# Neural-network predictions for possibly hypothetical materials (not simulated directly)

ML-HSE06 + spin-orbit coupling predicts that the junction between ZnO and InAlN (In fraction 0.3125), pseudomorphic on Cd₀.₁₈₇₅Zn₀.₈₁₂₅O(0001) (remark: this method failed a lab check) has an electron barrier from the first layer into the second of 0.3 eV. ML-HSE06 + spin-orbit coupling predicts that In0.25Ga0.75N/In0.0625Al0.9375N on In0.0625Ga0.9375N(0001) (remark: this method failed a lab check) has an electron barrier from the first layer into the second of 1.6 eV.